- ErGa3 contact on InGaP2 (001): ML-r²SCAN interface energy 0.00 J/m2
- Pd3Sn on diamond(111): ML-r²SCAN interface energy 4.21 J/m2
- SnP3 on ZnO(0001): ML-r²SCAN interface energy 0.76 J/m2
- Er3Si5 contact on AlN (10-10): ML-r²SCAN interface energy 1.33 J/m2
- YCu2 contact on Ge (111): ML-r²SCAN interface energy -0.75 J/m2
- ZrCu5 contact on CdZnTe2 (001): ML-r²SCAN interface energy 0.53 J/m2
- HfIr3 contact on InAlP2 (001): ML-r²SCAN interface energy 0.33 J/m2
- TiAl2 contact on diamond (111): ML-r²SCAN interface energy 2.89 J/m2
- Ti3Pt5 on diamond(111): ML-r²SCAN interface energy 3.46 J/m2
- MoIr3 contact on AlGaN2 (000-1): ML-r²SCAN interface energy 2.13 J/m2
- NbMnGe contact on AlSb (001): ML-r²SCAN interface energy 1.51 J/m2
- V2AlC contact on BAs (110): ML-r²SCAN interface energy 0.86 J/m2
- IrO2 contact on β-Ga2O3 (100): ML-r²SCAN interface energy 1.56 J/m2
- Hf2Cu contact on O-terminated diamond (001): ML-r²SCAN interface energy -5.74 J/m2
- AuAl2 contact on CdS (0001): ML-r²SCAN interface energy 0.25 J/m2
- Pd3Sn contact on diamond (110): ML-r²SCAN interface energy 4.76 J/m2
- Ni4B3 contact on Si (111), with segregated Pd: ML-r²SCAN interface energy 0.34 J/m2
- FeGe on AlGaN2(000-1): ML-r²SCAN interface energy 2.24 J/m2
- LaIr5 contact on InGaP2 (001): ML-r²SCAN interface energy -0.92 J/m2
- TiGa3 contact on c-BN (110): ML-r²SCAN interface energy 3.37 J/m2
- YSe on AlGaAs2(001): ML-r²SCAN interface energy -0.08 J/m2
- HfW2 contact on AlAs (110): ML-r²SCAN interface energy 0.98 J/m2
- WSi2 contact on ZnO (10-10): ML-r²SCAN interface energy 1.44 J/m2
- ReB2 contact on GaAs (001): ML-r²SCAN interface energy 2.85 J/m2
- LaZn contact on AlN (000-1): ML-r²SCAN interface energy 1.32 J/m2
- Ta2Ni contact on Si (110), with segregated Er: ML-r²SCAN interface energy -0.05 J/m2
- Nb5Si3 contact on SiGe (001): ML-r²SCAN interface energy 1.46 J/m2
- Sr contact on InGaAs2 (001): ML-r²SCAN interface energy -3.04 J/m2
- Nb3Te4 on AlGaN2(0001): ML-r²SCAN interface energy 1.41 J/m2
- IrTe2 contact on CdSe (000-1): ML-r²SCAN interface energy 0.59 J/m2
- BaGe contact on Si (001), with segregated Ca: ML-r²SCAN interface energy 0.14 J/m2
- NbSi2 on InAlP2(001): ML-r²SCAN interface energy 1.31 J/m2